Q: What does ML-r2SCAN with HSE06 band edges give for a Mg_Co center in tetragonal CoTiN2 (cobalt titanium nitride) in I-42d (remark: further charges may be stable)?
A: The charge-state transition level (1+/0) referenced to the VBM is 0.26 eV.

Task: estimate the ML-DFT (r2SCAN) result for monoclinic KGd(SO4)2·H2O in P21/c.
Answer: effective mass of a hole (m*_h) 21.0 mₑ

Task: estimate the ML-DFT (r2SCAN) result for tetragonal KGaGeO4 in I-4.
Answer: modulus of elasticity in shear 23.2 GPa

Q: What does ML-DFT (r2SCAN) give for monoclinic Zn2IrSiN4 in P21?
A: The κ_L (avg., isotopically pure, 300 K, r2SCAN-BTE) is 24.0 W m-1 K-1.

Task: estimate the ML-r2SCAN+rVV10 result for a-Si0.28B0.29C0.11H0.32 (mass density 2.465 g cm⁻³) (remark: a learned potential made the glass).
Answer: Young's modulus 181 GPa

Q: What does ML-DFT (r2SCAN) give for tetragonal intermetallic PtFe4Zn5 in P4/mmm?
A: The plasma frequency ω_p is 5.38 eV.

Q: What does ML-r2SCAN+rVV10 give for a-MgO-GeO2 (molar ratio 80:20) (remark: a learned potential made the glass)?
A: The formation energy E_f is -2.61 eV/atom.

Task: estimate the ML-DFT (r2SCAN) result for a neutral V_O center in monoclinic Ti2RuO7 (titanium ruthenium oxide) in Cm (μ_O at the O-rich limit).
Answer: E_form 0.67 eV